{"compound": "NbPd2Te3", "space_group": "P21/m, no. 11", "method": "ML-r2SCAN+rVV10", "maximum ρλ over the transport axes [×10⁻¹⁶ Ω m²]": 117}
{"compound": "Ba2MgGa3Sn4", "space_group": "P-4m2, no. 115", "method": "ML-r2SCAN meta-GGA", "maximum ρλ over the transport axes [×10⁻¹⁶ Ω m²]": 155}
{"compound": "Fe2CoGa", "space_group": "I4/mmm, no. 139", "method": "ML-r2SCAN meta-GGA", "maximum ρλ over the transport axes [×10⁻¹⁶ Ω m²]": 9.8}
{"compound": "Y3Sc6Nb3AuO4", "space_group": "P4/mmm, no. 123", "method": "ML-r2SCAN meta-GGA", "maximum ρλ over the transport axes [×10⁻¹⁶ Ω m²]": 52}
{"compound": "Sr3Ca3Pd6Au4", "space_group": "C2, no. 5", "method": "ML-r2SCAN meta-GGA", "maximum ρλ over the transport axes [×10⁻¹⁶ Ω m²]": 37.8}
{"compound": "AuV6Mo", "space_group": "Amm2, no. 38", "method": "ML-r2SCAN meta-GGA", "maximum ρλ over the transport axes [×10⁻¹⁶ Ω m²]": 16.8}
{"compound": "La6ScAl13Pd4Rh4", "space_group": "Amm2", "method": "ML-r2SCAN meta-GGA", "maximum ρλ over the transport axes [×10⁻¹⁶ Ω m²]": 39.7}
{"compound": "La3Hf2Ga9", "space_group": "Immm", "method": "ML-r2SCAN meta-GGA", "maximum ρλ over the transport axes [×10⁻¹⁶ Ω m²]": 38.3}
{"compound": "MgPd4Ru", "space_group": "P-62m, no. 189", "method": "ML-r2SCAN meta-GGA", "maximum ρλ over the transport axes [×10⁻¹⁶ Ω m²]": 18.5}
{"compound": "Nb5MnCu10Rh4", "space_group": "P4/m", "method": "ML-r2SCAN meta-GGA", "maximum ρλ over the transport axes [×10⁻¹⁶ Ω m²]": 31.4}
{"compound": "Hf3Fe4Se4", "space_group": "Immm, no. 71", "method": "ML-r2SCAN meta-GGA", "maximum ρλ over the transport axes [×10⁻¹⁶ Ω m²]": 95}
{"compound": "Pd5Pt6Cu", "space_group": "Immm", "method": "ML-r2SCAN meta-GGA", "maximum ρλ over the transport axes [×10⁻¹⁶ Ω m²]": 8.5}
{"compound": "CrC", "space_group": "P63/mmc", "method": "ML-r2SCAN meta-GGA", "maximum ρλ over the transport axes [×10⁻¹⁶ Ω m²]": 17.4}
{"compound": "Hf6Fe2Al", "space_group": "Immm, no. 71", "method": "ML-r2SCAN meta-GGA", "maximum ρλ over the transport axes [×10⁻¹⁶ Ω m²]": 40.2}
{"compound": "Er3TiNi2Ge5", "space_group": "I4mm, no. 107", "method": "ML-r2SCAN meta-GGA", "maximum ρλ over the transport axes [×10⁻¹⁶ Ω m²]": 47.7}
{"compound": "BaRh6Bi4", "space_group": "P-6m2, no. 187", "method": "ML-r2SCAN meta-GGA", "maximum ρλ over the transport axes [×10⁻¹⁶ Ω m²]": 24.9}